Machine-learning estimates (not first-principles results)

BaSrRu2O6 [Imm2] | ML-r²SCANh (remark: without LO-TO splitting) | ω_max(Γ): 659 cm^-1
GdK3Ge2O7 [P63/mcm] | ML-DFT (r2SCAN) (remark: without LO-TO splitting) | ω_max(Γ): 886 cm^-1
CuNa5O2S [P1] | ML-DFT (r2SCAN) (remark: without LO-TO splitting) | ω_max(Γ): 629 cm^-1
Ga2Se2O [Cc] | ML-DFT (r2SCAN) (remark: without LO-TO splitting) | ω_max(Γ): 673 cm^-1
GaScSr2Te5 [Cmc21] | ML-DFT (r2SCAN) (remark: without LO-TO splitting) | ω_max(Γ): 258 cm^-1
V6H8CoO4 [C2/c] | ML-r²SCAN+rVV10 (remark: without LO-TO splitting) | ω_max(Γ): 1603 cm^-1
GaI3 (gallium triiodide) [P63/m] | ML-r²SCAN+rVV10 (remark: without LO-TO splitting) | ω_max(Γ): 241 cm^-1
MnVSi4O14 [P1] | ML-r²SCAN+U (remark: without LO-TO splitting) | ω_max(Γ): 1207 cm^-1
Sc2Ag2Se3S [C2] | ML-DFT (r2SCAN) (remark: without LO-TO splitting) | ω_max(Γ): 318 cm^-1
HgGe2Mo2O7 [P-1] | ML-hybrid DFT (HSE06) (remark: without LO-TO splitting) | ω_max(Γ): 891 cm^-1
LiYP4O12 (lithium yttrium polyphosphate) [C2/c] | ML-DFT (r2SCAN) (remark: without LO-TO splitting) | ω_max(Γ): 1327 cm^-1
WFeBa3O7 [I4mm] | ML-r²SCAN+U (remark: without LO-TO splitting) | ω_max(Γ): 737 cm^-1